Properties predicted by machine learning for known or invented materials

Calculations on the Cs2PbThS4(001) surface in P2/m with ML-DFT (r2SCAN) yield a γ_surf of 0.3 J/m2.